Estimates from a network trained on simulations for known or invented materials (not simulated directly)

ML-r2SCAN with HSE06 band edges run on Sr7Zr(BO3)6 (space group R-3), point defect Al_Zr, in the growth that favours it most (remark: further charges may be stable) finished: ΔHf (EF = E_VBM + Eg/2) = -0.7 eV